A fitted model's guesses for real and hypothetical materials (not first-principles results)

When LaPt2As2C [#139] is calculated with ML-DFT (r2SCAN), the reflectance at 633 nm is 44 %.

When NaHf2MgIr [#115] is calculated with ML-DFT (r2SCAN), the reflectance at 633 nm is 50 %.

When Ca14Sn7Ir7Pd [#65] is calculated with ML-DFT (r2SCAN), the reflectance at 633 nm is 52 %.

When NiCu4Al [#65] is calculated with ML-DFT (r2SCAN), the reflectance at 633 nm is 67 %.

We ran ML-DFT (r2SCAN) on NiZn2Pd2 [#65] and found that its reflectance at 633 nm is 62 %.

We ran ML-DFT (r2SCAN) on P3Zn5 [#139] and found that its reflectance at 633 nm is 35 %.

We ran ML-DFT (r2SCAN) on PdAgGe2 [#123] and found that its reflectance at 633 nm is 73 %.

We ran ML-DFT (r2SCAN) on MnNiRh [P21/m] and found that its reflectance at 633 nm is 63 %.

We ran ML-DFT (r2SCAN) on Zr6LaAs2 [#189] and found that its reflectance at 633 nm is 60 %.

When HfZr7AlIn7Ir16 [P-6m2] is calculated with ML-r2SCAN+rVV10, the reflectance at 633 nm is 52 %.

When Hf6CuBi2 [#189] is calculated with ML-DFT (r2SCAN), the reflectance at 633 nm is 52 %.

We ran ML-DFT (r2SCAN) on Sc8MgTi9B36 [#166] and found that its reflectance at 633 nm is 49 %.

We ran ML-DFT (r2SCAN) on NiOsPtCu [F-43m] and found that its reflectance at 633 nm is 70 %.

We ran ML-DFT (r2SCAN) on Pd3PtBi2 [#152] and found that its reflectance at 633 nm is 62 %.

We ran ML-DFT (r2SCAN) on Mg12ZrTe6Pt3 [Fm-3m] and found that its reflectance at 633 nm is 36 %.

When CaSc2AlGe [#129] is calculated with ML-DFT (r2SCAN), the reflectance at 633 nm is 48 %.